{"formula": "MgK2GeTe4", "sg": "I-42m", "case": "Au-on-Mg substitution", "xc": "ML-r2SCAN+rVV10 with HSE06 band edges", "remark": "further charges may be stable", "trap level E_t − E_v (0/-) [eV]": 0.63}
{"formula": "Al2BeSe4", "sg": "R-3m", "case": "Be-on-Al antisite defect", "xc": "ML-hybrid DFT (HSE06)", "remark": "further charges may be stable", "trap level E_t − E_v (0/-) [eV]": 0.33}